At the ML-r2SCAN+U on a learned potential's paths level, La migration by the vacancy mechanism in La2NiRuO6 (space group P21/c) (charge: 3, path: the easiest) shows an E_mig of 2.5 eV.
According to ML-r2SCAN, the YSe–α-Ga2O3(0001) interface has an interfacial energy of -3.4 J/m^2.
According to ML-r2SCAN, orthorhombic ZnIrRhSr2 (space group No. 44) has an unscreened plasma frequency of 3.8 eV.
According to ML-r2SCAN, Zr2SiN4 (space group P212121) has a predicted band gap E_g of 1.8 eV.
According to ML-r2SCAN+rVV10, Fm-3m Ni(111) on P63/mmc Mg(0001) (remark: this method failed a lab check) has a work of separation per unit area of 2.9 J/m^2.
According to ML-r2SCAN and r2SCAN+rVV10, monoclinic Ca4BaTe5 (space group No. 12) has a static relative permittivity of 12.
At the ML-r2SCAN level, Ca2Au3InGa4 (space group P-4m2) shows a formation energy of -0.6 eV per atom.
At the ML-HSE06 level, monoclinic Cr11Sn5 (space group No. 6) shows a predicted band gap E_g of 0.0 eV.
According to ML-r2SCAN+rVV10, a Fm-3m PbSe(100)/R-3 In6WO12(0001) junction (remark: this method failed a lab check) has a work of separation per unit area of 0.6 J/m^2.
According to ML-r2SCAN, the monoclinic Ni6Ta2Eu3Ge4(010) surface (space group No. 14) has a surface energy of 1.5 J/m^2.
According to ML-r2SCAN, triclinic NpK4O5 (space group No. 2) (remark: without LO-TO splitting) has a highest optical phonon frequency at Γ of 639 1/cm.
At the ML-r2SCAN level, Lu3Co on an amorphous HfO2 substrate (remark: a learned potential made the glass) shows an unrelaxed W_sep of 3.8 J/m^2.